Predictions of a model fitted to DFT for possibly hypothetical materials:

orthorhombic Ta$_6$Si$_4$Sn$_3$GeRh$_8$ [Pmn2$_1$]
functional: ML-r²SCAN
energy of formation: -0.63 eV per atom

monoclinic InS [C2/m], sulfur vacancy
functional: ML-r2SCAN+rVV10 with HSE06 band edges
remark: further charges may be stable
transition level above valence band (+1/0): 0.97 eV

monoclinic Se$_3$Si$_2$As$_4$ [C2/c], substitutional tellurium impurity at the arsenic site, Δμ at the growth limit of lowest defect ΔH$_f$
functional: ML-r2SCAN+rVV10 with HSE06 band edges
remark: further charges may be stable
formation energy with Fermi level in mid gap: 0.98 eV

monoclinic Y$_2$ScIn$_5$O$_{12}$ [C2/m]
functional: ML-r2SCANh
remark: without LO-TO splitting
top optical phonon: 661 cm⁻¹